P21/c NdS2(100) on R-3 CrCl3(0001); ML-r²SCAN+rVV10 with HSE06 band edges (remark: 4f levels left out); valence band offset of the film with respect to the substrate 2.4 eV